Surrogate-model predictions

Compound, System, Method, Remark, "+5/+3 level, VBM-referenced [eV]"
polar orthorhombic HfO2, S on O's site next to Y on Hf's site, ML-estimated HSE06, shallow levels aren't counted, 1.14